Rough figures, taken from calculations and perturbed at random.

In approximate r2SCAN, the change in the band offsets of GaAs relative to Ge associated with the GaAs/Ge(001) heterojunction with C replacing an interfacial Ge atom (0.78×10¹⁴/cm²) is 0.0 eV.
If you need the change in band lineup (AlAs minus GaAs) for the hydrogen interstitial at the interface between AlAs and the GaAs(001) substrate (1.56×10¹⁴/cm²) (remark: a nearly equal site gives another shift), approximate HSE06 gives about -0.10 eV.
Question: For interstitial O at the Ge/Si(001) interface (1.69×10¹⁴/cm²) (remark: a nearly equal site gives another shift), what is the change in band offsets (germanium relative to silicon) in approximate HSE06? Answer: 0.05 eV.
Approximate r2SCAN | the GaAs/Ge(110) heterojunction with Si replacing an interfacial Ge atom (1.46×10¹⁴/cm²) | change in the band offsets of GaAs relative to Ge | -0.04 eV
For substitutional Sc on the Al, Ga or In site at the In0.5Al0.5P/In0.5Ga0.5P(001) heterointerface (1.55×10¹⁴/cm²), the approximate r2SCAN change in band lineup (In0.5Al0.5P minus In0.5Ga0.5P) is about 0.0 eV.
For Cl as an interstitial at the interface of In0.25Ga0.75N on GaN(0001) (2.85×10¹⁴ per cm²), the approximate r2SCAN change in band lineup (In0.25Ga0.75N minus GaN) is about 0.98 eV.
Approximate r2SCAN predicts the change in the band offsets of GaP relative to Si for the GaP/Si(001) heterojunction with O incorporated interstitially at the interface (1.69×10¹⁴/cm²) to be about 0.06 eV.
In the case of lead substituted for germanium or silicon at the interface of Ge grown on Si(110) (0.8×10¹⁴/cm²), the change in band offsets (germanium relative to silicon) from approximate r2SCAN is -0.04 eV.
Approximate r2SCAN | the AlAs/GaAs(001) heterostructure with an interfacial As atom replaced by N (1.56×10¹⁴/cm²) | change in band lineup (AlAs minus GaAs) | 0.02 eV
In the approximate r2SCAN description of the GaP/Si(001) heterojunction with Pb replacing an interfacial Si atom (0.84×10¹⁴/cm²), the change in the band offsets of GaP relative to Si is 0.08 eV.
[approximate r2SCAN] The change in the band offsets of GaP relative to Si for the GaP/Si(001) heterojunction with Ge replacing an interfacial Si atom (1.69×10¹⁴/cm²) is 0.0 eV.
The change in band lineup (In0.25Ga0.75As minus GaAs) that approximate r2SCAN assigns to B_Ga or B_In at the In0.25Ga0.75As/GaAs(001) interface (0.78×10¹⁴/cm²) is 0.00 eV.
What does approximate HSE06 give for the change in band lineup (In0.5Al0.5As minus InP) of B_Al or B_In at the In0.5Al0.5As/InP(001) interface (1.43×10¹⁴/cm²)? about 0.00 eV.
